Surrogate-model predictions

| formula | system | method | remark | (0/-) acceptor level above the valence band [eV] |
|---|---|---|---|---|
| monoclinic zirconia | (Ta_Zr + Li_i) complex | ML-DFT-HSE06 | shallow levels aren't counted | 5.12 |